Estimates for ideal, clean interfaces

ML-estimated r2SCAN+rVV10 gives P-6m2 WC(11-20) on Pnnm RuP2(010) (remark: this method failed a lab check: work of separation) a W_sep of 4.2 J m⁻².
ML-estimated r2SCAN+rVV10 predicts that ScAl3(100) grown on PdTe2(0001) has a W_sep of 1.5 J m⁻².
ML-estimated r2SCAN+rVV10 gives Rb2Te(111) grown on B6P(01-12) a W_sep of 0.5 J m⁻².
ML-estimated r2SCAN+rVV10 gives an Ag(001) coating on HfGeO4(112) (remark: this method failed a lab check: a work of adhesion's change between two substrates) a W_sep of 1.2 J m⁻².
ML-estimated r2SCAN+rVV10 predicts that Nb3B2(110) grown on Na2PtO2(010) (remark: this method failed a lab check: work of separation) has a W_sep of 2.1 J m⁻².
ML-estimated r2SCAN+rVV10 predicts that CaAgP(10-10) grown on cubic GeTe(111) has a W_sep of 1.4 J m⁻².
ML-estimated r2SCAN+rVV10 gives Os(0001) on B-ended ZrB2(0001) (aluminium diboride structure) (remark: this method has passed no lab check, and failed one on pairs that react) a W_sep of 5.4 J m⁻².
ML-estimated r2SCAN+rVV10 predicts that Pt(111) on Y2Si2O7(110) (thortveitite structure) (remark: this method failed a lab check: a work of adhesion's change between two substrates) has a W_sep of 1.1 J m⁻².
ML-estimated r2SCAN+rVV10 gives Ti(10-10) grown on YPO4(100) (remark: this method failed a lab check: work of separation) a W_sep of 1.6 J m⁻².
ML-estimated r2SCAN+rVV10 gives Ru(0001) grown on SiO2(100) [P4_12_12] (remark: this method failed a lab check: work of separation) a W_sep of 2.3 J m⁻².
ML-estimated r2SCAN+rVV10 predicts that Cu3Ge(001) grown on AgGaSe2(110) (remark: this method failed a lab check: work of separation) has a W_sep of 1.1 J m⁻².
ML-estimated r2SCAN+rVV10 predicts that an Os(0001) coating on rutile-structured SiO2(110) (remark: this method failed a lab check: a work of adhesion's change between two substrates) has a W_sep of 1 J m⁻².
ML-estimated r2SCAN+rVV10 predicts that ZrAl3(001) grown on Ti2N(110) has a W_sep of 3.4 J m⁻².
ML-estimated r2SCAN+rVV10 gives Pt(111) grown on Ba3W2O9(11-20) (remark: this method failed a lab check: work of separation) a W_sep of 0.8 J m⁻².
ML-estimated r2SCAN+rVV10 predicts that a Ca(111) coating on Si-terminated RuSi(111) (remark: this method has passed no lab check, and failed one on pairs that react) has a W_sep of 2.8 J m⁻².
ML-estimated r2SCAN+rVV10 gives tetragonal HfO2(100) grown on Y2Ti2O7(110) a W_sep of 2 J m⁻².
ML-estimated r2SCAN+rVV10 gives Cu(100) grown on ScNiSb(110) (remark: this method failed a lab check: work of separation) a W_sep of 2.4 J m⁻².
ML-estimated r2SCAN+rVV10 gives TiAl3(112) grown on CdCN2(01-12) (remark: this method failed a lab check: work of separation) a W_sep of 1.4 J m⁻².
ML-estimated r2SCAN+rVV10 predicts that BeO(11-20) grown on Ca2Pt3O8(0001) has a W_sep of 0.5 J m⁻².
ML-estimated r2SCAN+rVV10 gives TaSi2(10-11) grown on Ir(100) a W_sep of 5.2 J m⁻².
ML-estimated r2SCAN+rVV10 predicts that a Pb(001) coating on B-terminated HfB2(0001) (remark: this method has passed no lab check, and failed one on pairs that react) has a W_sep of 2 J m⁻².
ML-estimated r2SCAN+rVV10 predicts that C2/m Nb6C5(021) on Pm-3m PrHg(111) has a W_sep of 2.8 J m⁻².
ML-estimated r2SCAN+rVV10 gives P-62m Pd2Si(10-10) on Fm-3m NbC(100) a W_sep of 2.2 J m⁻².
ML-estimated r2SCAN+rVV10 gives Sr2Nb2O7(010) grown on CsCl(110) a W_sep of 0.7 J m⁻².